Estimated by a model fitted to DFT

[surrogate r2SCAN] CaF2 (space group Fm-3m), Cl_F with a neighbouring V_F in the -1 charge state, fluorite-type: rate-limiting migration barrier = 2.96 eV
[ML-r2SCAN] ZnTe, Mn(i) [+2], zinc-blende: migration barrier = 0.61 eV